# Approximate values from a learned model for materials that may not exist

ZnO/AlGaN (Al content 93.75%) heterojunction grown on GaN(10−10) by ML-HSE06+SOC (remark: this method failed a lab check) => VBO (ZnO relative to Al<sub>0.9375</sub>Ga<sub>0.0625</sub>N) 0.62 eV
non-crystalline Nb<sub>61</sub>Ni<sub>39</sub> by ML-DFT (r2SCAN) (remark: a learned potential made the glass; the modulus is about 15% above a fully relaxed glass's) => elastic modulus (E) 125 GPa
MnAs<sub>2</sub>S<sub>6</sub> [No. 5] by ML-r2SCAN+rVV10 (remark: without LO-TO splitting) => highest Γ-point phonon frequency 415 cm⁻¹
glassy Se<sub>88</sub>Zn<sub>12</sub> by ML-r2SCAN+rVV10 (remark: a learned potential made the glass) => ΔE<sub>f</sub> -0.06 eV/atom
HgBeS<sub>2</sub>(100) surface [No. 122] by ML-r2SCAN+rVV10 => surface formation energy 0.63 J m-2
NbO<sub>3</sub> [No. 12] by ML-r2SCAN+rVV10 => predicted bandgap energy 1.98 eV
amorphous Co39Y29La23Zr9 oxide by ML-r2SCAN+rVV10 (remark: a learned potential made the glass) => ΔE<sub>f</sub> -3.13 eV/atom
Rh(001) on NaCl(110) (rock salt structure) by ML-r2SCAN+rVV10 with HSE06 band edges => n-type barrier height 2.56 eV
amorphous SiO<sub>2</sub>/HfO<sub>2</sub> interface modified by an oxide layer of 75 at.% Te and 25 at.% Y on a cation basis by ML-DFT (r2SCAN) (remark: a learned potential made the glass; this method failed a lab check; the HfO2 is largely crystalline) => shift in threshold voltage -0.692 V
Mn10Ge3Si3 [P-62m] by ML-DFT (r2SCAN) => bulk modulus B<sub>0</sub> 123 GPa
Ag<sub>2</sub>TiSe<sub>3</sub> [No. 44], Ti-on-Se antisite defect, at the allowed chemical potentials that minimize its formation energy by ML-r2SCAN+rVV10 with HSE06 band edges (remark: further charges may be stable) => defect formation energy with E<sub>F</sub> halfway between the VBM and CBM 3.65 eV
orthorhombic BaPdS<sub>2</sub>(010) deposited on monoclinic Ag<sub>2</sub>ZnSiS<sub>4</sub>(010) by ML-r2SCAN+rVV10 (remark: this method failed a lab check) => work of interfacial separation 0.58 J m-2
Ga<sub>2</sub>SbAs [No. 115], native Sb interstitial by ML-r2SCAN+rVV10 with HSE06 band edges (remark: further charges may be stable) => ε(0/-) − E<sub>v</sub> 0.48 eV
Zr<sub>9</sub>C<sub>8</sub>(0001) surface [No. 162] by ML-RPBE => RPBE adsorption energy of OH -2.21 eV
Ba<sub>2</sub>Sm<sub>2</sub>Er<sub>2</sub>Ag<sub>2</sub>S<sub>9</sub> [No. 63], barium–erbium anti-site defect pair, charge: 0 by ML-DFT (r2SCAN) => E<sub>f</sub> (close antisite pair) 1.97 eV
Y<sub>5</sub>Al<sub>3</sub>(010) surface [No. 65] by ML-DFT (r2SCAN) => surface formation energy 1.11 J m-2
glassy PbO-TiO<sub>2</sub> (molar ratio 92:8) by ML-r2SCAN+rVV10 (remark: a learned potential made the glass) => ΔE<sub>f</sub> -1.43 eV/atom
Sr<sub>3</sub>MgIn<sub>2</sub>Se<sub>2</sub>S<sub>5</sub> [No. 25] by ML-r2SCAN+rVV10 => conduction-band effective mass 0.28 m_e
B<sub>4</sub>Sb<sub>3</sub>As(20-25) surface [No. 166] by ML-r2SCAN+rVV10 => ionization potential (IP) 4.78 eV
Al2V2Ga3Ni4Au3 [F222] by ML-DFT (r2SCAN) => plasma frequency 2.42 eV
Au(110) contact to single-layer GeSe by ML-r2SCAN+rVV10 => work of separation without relaxation 1.11 J m-2
Sr<sub>2</sub>Ru<sub>2</sub>O<sub>7</sub> [No. 36] by ML-DFT (r2SCAN) => ε(0) 42.6
body-centered tetragonal In, dilute solid solution of technetium by ML-DFT (r2SCAN) => solution energy relative to the elemental solute 1.57 eV
ZnAl10O16 [R3m], Np on Zn's site by ML-hybrid DFT (HSE06) (remark: further charges may be stable) => ε(+/0) − E<sub>v</sub> 5.20 eV
BAlTe [No. 166] by ML-hybrid DFT (HSE06) => predicted bandgap energy 0.59 eV
MgB2C2 [Cmce], C vacancy by ML-r2SCAN with HSE06 band edges (remark: further charges may be stable) => ε(+/0) − E<sub>v</sub> 1.07 eV
InAl<sub>2</sub>P<sub>3</sub> [No. 9], substitutional Si impurity at the Al site by ML-r2SCAN with HSE06 band edges (remark: further charges may be stable) => ε(+/0) − E<sub>v</sub> 2.28 eV
glassy Al<sub>0.56</sub>Si<sub>0.41</sub>Sr<sub>0.03</sub>O<sub>1.21</sub>N<sub>0.32</sub> by an ML model of a learned potential => ρ 2.83 g/cm3
YP<sub>2</sub>(010) surface [No. 9] by ML-DFT (r2SCAN) => adsorption energy E<sub>ads</sub> of N at the r2SCAN level -0.27 eV
Sm3Al5O12 [P2/m] by ML-r2SCANh => optical dielectric constant 3.40
Pd<sub>5</sub>B<sub>2</sub> on top of Si(111), with interfacial In by ML-r2SCAN with HSE06 band edges (remark: this method failed a lab check) => n-type barrier height 0.64 eV
AgSb<sub>2</sub>S<sub>4</sub> [No. 15] by ML-hybrid DFT (HSE06) => predicted bandgap energy 0.00 eV